According to ML-HSE06, rhombohedral CuGaO₂ in R3̄m, No. 166 has a static dielectric constant κ of 9.3.
According to ML-HSE06, Cl on Te's site in KTe4 in P21/c (remark: further charges may be stable) has a (0/+) CTL above the VBM of 0.39 eV.
At the ML-r2SCAN with HSE06's shift level, glassy BON (43.6 at.% B, 38.3 at.% O and 18 at.% N) (remark: a learned potential made the glass; this method failed a lab check) shows a predicted Tauc band gap of 5.51 eV.
At the ML-r2SCAN level, the (112) surface of Mn4OsIr2Ga in I-4m2 shows a work function of 4.44 eV.
At the ML-r2SCAN level, orthorhombic HfRhP in Pnma, No. 62 shows a plasma frequency of 1.00 eV.
At the ML-r2SCAN level, tetragonal CaMgMnN₂ in P4/nmm, No. 129 shows an E_form of -0.84 eV/atom.
At the ML-r2SCAN level, orthorhombic LiSb₃O₄Cl₂ in Amm2, No. 38 shows an incompressibility of 51.8 GPa.
At the ML-r2SCAN with HSE06 band edges level, the point defect V_O in monoclinic BaMo₅O₁₁ in P2₁/c, No. 14 (growth conditions giving the lowest defect formation energy) (remark: further charges may be stable) shows a formation energy ΔEf with the Fermi level at the center of the bandgap of 1.43 eV.
At the ML-HSE06 level, monoclinic FrCrO₃Cl in P2₁/c, No. 14 shows an ε_inf of 2.62.
At the ML-r2SCAN and r2SCAN+rVV10 level, (SnO2)2(C2O4)(OH)2·2H2O in P-1 shows a static dielectric constant κ of 5.79.
According to ML-r2SCAN with hybrid band edges, amorphous Ga₀.₉Ni₀.₁O₁.₄₅ in contact with 4H-SiC (remark: a learned potential made the glass; this method failed a lab check) has a CBM of Ga₀.₉Ni₀.₁O₁.₄₅ relative to 4H-SiC of -1.04 eV.
At the ML-r2SCAN+rVV10 level, amorphous Sc45Ge32Pb23 oxide (remark: a learned potential made the glass) shows an E of 73 GPa.